Approximate values from a learned model (not calculations).

crystal  theory  remark  mass per unit volume [g cm⁻³]
amorphous ZnO-In2O3-SnO2 (molar ratio 71.1:11.1:17.8)  ML-r²SCAN+rVV10  a learned potential made the glass  6.2
a-Ge0.12As0.12Sb0.27Se0.49  ML-r²SCAN+rVV10  a learned potential made the glass  5.0
a-Nb0.87B0.13O2.37  ML-r²SCAN+rVV10  a learned potential made the glass  3.9
amorphous Si26Se51Te23  ML-r²SCAN+rVV10  a learned potential made the glass  3.9
W0.55Ir0.27Fe0.18 amorphous alloy  ML-DFT-r2SCAN  a learned potential made the glass  16.5
amorphous Nb61K39 oxide  ML-r²SCAN+rVV10  a learned potential made the glass  3.8
a-Zr0.71Ta0.2Nb0.09O2.145  ML-r²SCAN+rVV10  a learned potential made the glass  6.0
a-Ga0.28Ba0.09Se0.63  ML-r²SCAN+rVV10  a learned potential made the glass  4.7
a-P0.08S0.92  ML-r²SCAN+rVV10  a learned potential made the glass  2.0
a-La0.51Si0.24Hf0.15Y0.1O1.695  ML-r²SCAN+rVV10  a learned potential made the glass  5.9
amorphous Mg23Si11Te66  ML-r²SCAN+rVV10  a learned potential made the glass  4.6
a-HfMgBOxNy (Hf:Mg:B = 67:21:12, O:N = 95:5)  ML-r²SCAN+rVV10  a learned potential made the glass  7.9
amorphous Ni74Nb22P4  ML-DFT-r2SCAN  a learned potential made the glass  8.9
Co0.66Mo0.19Ta0.15 amorphous alloy  ML-DFT-r2SCAN  a learned potential made the glass  11.0
a-Si0.55Ge0.38Al0.07O1.965  ML-r²SCAN+rVV10  a learned potential made the glass  2.8
a-P0.38Zr0.27Si0.28Ti0.07O2.19  ML-r²SCAN+rVV10  a learned potential made the glass  3.1
amorphous ZrO2–Lu2O3 (81 mol% ZrO2, 19 mol% Lu2O3)  ML-r²SCAN+rVV10  a learned potential made the glass  6.7
amorphous As57B27P16 oxide  ML-r²SCAN+rVV10  a learned potential made the glass  3.4
a-Ag0.13Ge0.1Se0.56S0.21  ML-r²SCAN+rVV10  a learned potential made the glass  4.6
amorphous Ba7B41Se52  ML-r²SCAN+rVV10  a learned potential made the glass  4.0
a-SiBHfOxNy (Si:B:Hf = 55:28:17, O:N = 90:10)  ML-r²SCAN+rVV10  a learned potential made the glass  3.3
amorphous Nb39Ti39Ge22 oxide  ML-r²SCAN+rVV10  a learned potential made the glass  4.1
a-In0.57Te0.1Se0.21S0.12  ML-r²SCAN+rVV10  a learned potential made the glass  5.8
amorphous Si54Ga14Se32  ML-r²SCAN+rVV10  a learned potential made the glass  3.7
a-AlMgBaOxNy (Al:Mg:Ba = 65:28:7, O:N = 5:95)  ML-r²SCAN+rVV10  a learned potential made the glass  3.2
a-Ti0.63Al0.32Ta0.05O1.865  ML-r²SCAN+rVV10  a learned potential made the glass  4.0
a-Si0.74Ge0.26O2  ML-r²SCAN+rVV10  a learned potential made the glass  2.6
a-La0.55W0.45O2.175  ML-r²SCAN+rVV10  a learned potential made the glass  6.4
Fe0.68Al0.05Si0.22B0.05 amorphous alloy  ML-DFT-r2SCAN  a learned potential made the glass  6.6
amorphous Co58Fe23Nb7Al12  ML-DFT-r2SCAN  a learned potential made the glass  7.9
a-Zn0.73In0.17Sn0.1O1.19  ML-r²SCAN+rVV10  a learned potential made the glass  6.0
amorphous Zn57S26Te17  ML-r²SCAN+rVV10  a learned potential made the glass  4.9